Machine-learning estimates, not calculations

We ran surrogate r2SCAN+rVV10 on Cu₃Au(100) on top of Ca₂Ta₂O₇(100) (remark: this method failed a lab check: work of separation) and found that its W_sep is 0.95 J m⁻².
When Zn(0001) deposited on B-terminated ZrB₂(0001) is calculated with surrogate r2SCAN+rVV10 (remark: this method has passed no lab check, and failed one on pairs that react), the W_sep is 2.57 J m⁻².
We ran surrogate r2SCAN+rVV10 on Hf₃Al₃C₅(0001) on top of SrTiN₂(001) (remark: this method failed a lab check: work of separation) and found that its W_sep is 1.16 J m⁻².
We ran surrogate r2SCAN+rVV10 on cubic CdSe(110) on top of KN₃(100) and found that its W_sep is 0.38 J m⁻².